Surrogate-model predictions

According to ML-HSE06 hybrid DFT, Sc_Si–Se_Si in 4H-SiC has a binding energy (positive if they attract) (between neutral defects) of 2.42 eV.

At the estimated HSE06 hybrid DFT level, As_Hf–W_Hf in HfO2 [No. 29] shows a binding energy (positive if they attract) (As_Hf(+1) + W_Hf(+2) → As_Hf–W_Hf(+3)) of 0.24 eV.

At the surrogate HSE06 hybrid DFT level, O_N–Y_Al in wurtzite AlN [No. 186] shows a binding energy (positive if they attract) (O_N(0) + Y_Al(0) → O_N–Y_Al(0)) of 0.92 eV.

At the ML-HSE06 hybrid DFT level, Bi_Si–Fe_i in diamond cubic Si [No. 227] shows a binding energy (positive if they attract) (between neutral defects) of 0.09 eV.

At the ML-HSE06 hybrid DFT level, H_i–Na_i in 2H-MoS2 [No. 194] shows a binding energy (positive if they attract) (Fermi level at mid-gap) of 0.13 eV.

At the ML-estimated HSE06 hybrid DFT level, P_Ga–Li_i in wurtzite GaN shows a binding energy (positive if they attract) (between neutral defects) of 0.58 eV.

According to ML-estimated HSE06 hybrid DFT, Ta on Al's site next to Y on Al's site in theta-Al2O3 [C2/m] has a binding energy (positive if they attract) (Ta_Al(+1) + Y_Al(0) → Ta_Al–Y_Al(+1)) of 0.21 eV.

At the ML-HSE06 hybrid DFT level, F_O–O_i in monoclinic ZrO2 [No. 14] shows a binding energy (positive if they attract) (F_O(+1) + O_i(-2) → F_O–O_i(-1)) of 1.12 eV.

At the surrogate HSE06 hybrid DFT level, Hf on Zn's site next to a vacancy of O in InGaZnO4 [P2/m] (an ordered alloy) shows a binding energy (positive if they attract) (Hf_Zn(+2) + v_O(+2) → Hf_Zn–v_O(+4)) of -1.24 eV.

According to ML-HSE06 hybrid DFT, N in an interstitial position paired with vanadium in an interstitial position in HfSiO4 [No. 141] has a binding energy (positive if they attract) (N_i(+2) + vanadium_i(+3) → N_i–vanadium_i(+5)) of -1.83 eV.

At the estimated HSE06 hybrid DFT level, Cr_i–Cr_i in wurtzite ZnO [No. 186] shows a binding energy (positive if they attract) (Fermi level at mid-gap) of -0.01 eV.

At the ML-HSE06 hybrid DFT level, Ti_Sn–N_i in rutile SnO2 [No. 136] shows a binding energy (positive if they attract) (Ti_Sn(0) + N_i(+1) → Ti_Sn–N_i(+1)) of 0.67 eV.

At the ML-predicted HSE06 hybrid DFT level, Hf on Si's site next to Si on O's site in α-quartz SiO2 [P3221] shows a binding energy (positive if they attract) (Hf_Si(0) + Si_O(0) → Hf_Si–Si_O(0)) of 0.33 eV.

According to estimated HSE06 hybrid DFT, Ti on Zr's site next to Zn on Hf's site in HfZrO4 [Pc] (an ordered alloy) has a binding energy (positive if they attract) (Ti_Zr(+1) + Zn_Hf(+1) → Ti_Zr–Zn_Hf(+2)) of 0.33 eV.

According to estimated HSE06 hybrid DFT, F on O's site next to interstitial Cl in rutile GeO2 [P42/mnm] has a binding energy (positive if they attract) (F_O(+1) + Cl_i(-1) → F_O–Cl_i(0)) of 1.25 eV.

According to surrogate HSE06 hybrid DFT, Re on Ca's site next to W on Ca's site in CaF2 [Fm-3m] has a binding energy (positive if they attract) (Re_Ca(+1) + W_Ca(+2) → Re_Ca–W_Ca(+3)) of -0.17 eV.